Estimates for ideal, clean interfaces

{"formula": "cubic ScRh3(100)/cubic ZnSe(100) junction", "xc": "surrogate r2SCAN+rVV10", "remark": "this method failed a lab check: work of separation", "ideal work of separation (W_sep) [J m-2]": 2.65}
{"formula": "film of Co(0001) on Ti-terminated Ti2AlN(0001) (211 MAX structure)", "xc": "surrogate r2SCAN+rVV10", "remark": "this method has passed no lab check, and failed one on pairs that react", "separation work [J m-2]": 5.26}
{"formula": "C2/c LuNbO4(110) on I-42d CuAlTe2(110)", "xc": "surrogate r2SCAN+rVV10", "ideal work of separation (W_sep) [J m-2]": 0.72}
{"formula": "tetragonal TiGa3(101)/tetragonal Ni3P(101) junction", "xc": "surrogate r2SCAN+rVV10", "ideal work of separation (W_sep) [J m-2]": 3.45}
{"formula": "film of Al(001) on AlF3(10−10) (rhombohedral trifluoride structure)", "xc": "surrogate r2SCAN+rVV10", "remark": "this method failed a lab check: a work of adhesion's change between two substrates", "separation work [J m-2]": 0.27}
{"formula": "orthorhombic GeSe(001)/tetragonal SnO(001) junction", "xc": "surrogate r2SCAN+rVV10", "ideal work of separation (W_sep) [J m-2]": 0.34}
{"formula": "tetragonal MgF2(100)/trigonal Sm2O2S(01-11) junction", "xc": "surrogate r2SCAN+rVV10", "ideal work of separation (W_sep) [J m-2]": 0.8}
{"formula": "hexagonal YCu5(10-10)/tetragonal AgYTe2(100) junction", "xc": "surrogate r2SCAN+rVV10", "remark": "this method failed a lab check: work of separation", "ideal work of separation (W_sep) [J m-2]": 1.55}
{"formula": "tetragonal Pt2Si(112)/orthorhombic NiB(111) junction", "xc": "surrogate r2SCAN+rVV10", "ideal work of separation (W_sep) [J m-2]": 2.62}
{"formula": "film of Hf(0001) on Ti-terminated Ti3SiC2(0001) (312 MAX structure)", "xc": "surrogate r2SCAN+rVV10", "remark": "this method has passed no lab check, and failed one on pairs that react", "separation work [J m-2]": 4.08}
{"formula": "I-42m Cu2CdSnTe4(101) on P42/mnm ZnF2(110)", "xc": "surrogate r2SCAN+rVV10", "ideal work of separation (W_sep) [J m-2]": 0.68}
{"formula": "film of La(001) on ReB2(11−20) (rhenium diboride structure)", "xc": "surrogate r2SCAN+rVV10", "remark": "this method has passed no lab check, and failed one on pairs that react", "separation work [J m-2]": 3.5}
{"formula": "film of Ni(111) on Si-terminated V3Si(111) (A15 structure)", "xc": "surrogate r2SCAN+rVV10", "remark": "this method has passed no lab check, and failed one on pairs that react", "separation work [J m-2]": 4.38}
{"formula": "Fd-3m HfMo2(110) on Fm-3m ScAs(100)", "xc": "surrogate r2SCAN+rVV10", "ideal work of separation (W_sep) [J m-2]": 2.57}
{"formula": "hexagonal Ti(0001)/tetragonal ZrAl3(101) junction", "xc": "surrogate r2SCAN+rVV10", "ideal work of separation (W_sep) [J m-2]": 3.8}
{"formula": "cubic TbTe(100)/orthorhombic HfGe2(010) junction", "xc": "surrogate r2SCAN+rVV10", "ideal work of separation (W_sep) [J m-2]": 1.44}
{"formula": "film of Pb(111) on CoSi(001) (FeSi structure)", "xc": "surrogate r2SCAN+rVV10", "remark": "this method has passed no lab check, and failed one on pairs that react", "separation work [J m-2]": 1.62}
{"formula": "rhombohedral GeSb2Te4(0001)/cubic TlCl(110) junction", "xc": "surrogate r2SCAN+rVV10", "ideal work of separation (W_sep) [J m-2]": 0.3}
{"formula": "tetragonal Pd4Se(001)/rhombohedral Fe2O3(01-12) junction", "xc": "surrogate r2SCAN+rVV10", "remark": "this method failed a lab check: work of separation", "ideal work of separation (W_sep) [J m-2]": 1.92}
{"formula": "C2/c BiVO4(11-1) on I41/a CaMoO4(101)", "xc": "surrogate r2SCAN+rVV10", "ideal work of separation (W_sep) [J m-2]": 1.44}
{"formula": "film of Pt(001) on Ta-terminated Ta2B(001) (CuAl2 structure)", "xc": "surrogate r2SCAN+rVV10", "remark": "this method has passed no lab check, and failed one on pairs that react", "separation work [J m-2]": 6.32}
{"formula": "orthorhombic Pt2Ge3(001)/cubic Ta(100) junction", "xc": "surrogate r2SCAN+rVV10", "ideal work of separation (W_sep) [J m-2]": 4.07}
{"formula": "tetragonal CoF2(110)/rhombohedral CuInO2(01-12) junction", "xc": "surrogate r2SCAN+rVV10", "ideal work of separation (W_sep) [J m-2]": 0.78}
{"formula": "cubic ScRh3(100)/hexagonal Sc5Ge3(10-10) junction", "xc": "surrogate r2SCAN+rVV10", "ideal work of separation (W_sep) [J m-2]": 4.71}